Estimates from a network trained on simulations for real and hypothetical materials (not calculations):

AlCo2Fe2GaZr2 (P-4m2, tetragonal) by ML-r2SCAN => resistivity–mean free path product along the worst axis 27.7 ×10⁻¹⁶ Ω m²
Ba2Co7As24 (R-3) by ML-r2SCAN => resistivity–mean free path product along the worst axis 82 ×10⁻¹⁶ Ω m²
Au2Co5 (C2/m, monoclinic) by ML-r2SCAN => resistivity–mean free path product along the worst axis 12.2 ×10⁻¹⁶ Ω m²
Sc2TePd20 (P-6m2) by ML-r2SCAN => resistivity–mean free path product along the worst axis 20.2 ×10⁻¹⁶ Ω m²
Al6CaRu5 (Immm, orthorhombic) by ML-r2SCAN => resistivity–mean free path product along the worst axis 31.4 ×10⁻¹⁶ Ω m²
SbSc5Sn2 (R-3m, rhombohedral) by ML-r2SCAN => resistivity–mean free path product along the worst axis 33.8 ×10⁻¹⁶ Ω m²
Co4Cu2Ir3Nb8 (I422, tetragonal) by ML-r2SCAN => resistivity–mean free path product along the worst axis 27.9 ×10⁻¹⁶ Ω m²
Mn4InZnB2 (P-6m2) by ML-r2SCAN => resistivity–mean free path product along the worst axis 54 ×10⁻¹⁶ Ω m²
Co10Ga21Yb4 (C2/m, monoclinic) by ML-r2SCAN => resistivity–mean free path product along the worst axis 68 ×10⁻¹⁶ Ω m²
CaY2Al12Ga6Pt3 (P4/mmm) by ML-r2SCAN => resistivity–mean free path product along the worst axis 49.9 ×10⁻¹⁶ Ω m²
N2O3P3PaZr9 (Cmcm, orthorhombic) by ML-r2SCAN => resistivity–mean free path product along the worst axis 45.4 ×10⁻¹⁶ Ω m²
AuIr3La3 (C2/m, monoclinic) by ML-r2SCAN => resistivity–mean free path product along the worst axis 46.3 ×10⁻¹⁶ Ω m²
La9Y2In8CoAu (R3) by ML-r2SCAN => resistivity–mean free path product along the worst axis 54 ×10⁻¹⁶ Ω m²
CuB2Mo5Ir5Rh4 (P-4m2) by ML-r2SCAN => resistivity–mean free path product along the worst axis 25.1 ×10⁻¹⁶ Ω m²
BiSe8Zr4 (R-3m, rhombohedral) by ML-r²SCAN+rVV10 => resistivity–mean free path product along the worst axis 160 ×10⁻¹⁶ Ω m²
LaYMg6 (Amm2) by ML-r2SCAN => resistivity–mean free path product along the worst axis 24.7 ×10⁻¹⁶ Ω m²
Ba8ScSn2 (C2/m, monoclinic) by ML-r2SCAN => resistivity–mean free path product along the worst axis 140 ×10⁻¹⁶ Ω m²
IrMo2Zn (Pmm2, orthorhombic) by ML-r2SCAN => resistivity–mean free path product along the worst axis 16.5 ×10⁻¹⁶ Ω m²
Ca16Cd7O48Ru8Sn (C2/m, monoclinic) by ML-r2SCAN => resistivity–mean free path product along the worst axis 193 ×10⁻¹⁶ Ω m²
HfSc10BiB3As3 (R3m) by ML-r2SCAN => resistivity–mean free path product along the worst axis 76 ×10⁻¹⁶ Ω m²
Sb3Sc4Se (R-3m, rhombohedral) by ML-r²SCAN+rVV10 => resistivity–mean free path product along the worst axis 36.2 ×10⁻¹⁶ Ω m²
BaY9MnPd (P21/m) by ML-r2SCAN => resistivity–mean free path product along the worst axis 68 ×10⁻¹⁶ Ω m²
LaMg3O2 (Fddd, orthorhombic) by ML-r2SCAN => resistivity–mean free path product along the worst axis 134 ×10⁻¹⁶ Ω m²
Cr2Po4Ti (C2/m, monoclinic) by ML-r2SCAN => resistivity–mean free path product along the worst axis 90 ×10⁻¹⁶ Ω m²
Ga4Ti12V14Zn3Zr (R-3m, rhombohedral) by ML-r2SCAN => resistivity–mean free path product along the worst axis 31.4 ×10⁻¹⁶ Ω m²
GaInSi (P4/nmm, tetragonal) by ML-r2SCAN => resistivity–mean free path product along the worst axis 15.2 ×10⁻¹⁶ Ω m²
La2CuN (Cmcm) by ML-r2SCAN => resistivity–mean free path product along the worst axis 37.9 ×10⁻¹⁶ Ω m²
Pd12Ru2Ta5Ti5 (Cmmm, orthorhombic) by ML-r2SCAN => resistivity–mean free path product along the worst axis 25.8 ×10⁻¹⁶ Ω m²
Hf2V2Al3 (P6/mmm) by ML-r2SCAN => resistivity–mean free path product along the worst axis 34.1 ×10⁻¹⁶ Ω m²
Co23Nb3Zr3 (P-62c, hexagonal) by ML-r2SCAN => resistivity–mean free path product along the worst axis 25.2 ×10⁻¹⁶ Ω m²
N5ORu6 (C2/m, monoclinic) by ML-r2SCAN => resistivity–mean free path product along the worst axis 26.4 ×10⁻¹⁶ Ω m²
BSn3Ti5 (Cc, monoclinic) by ML-r2SCAN => resistivity–mean free path product along the worst axis 40.6 ×10⁻¹⁶ Ω m²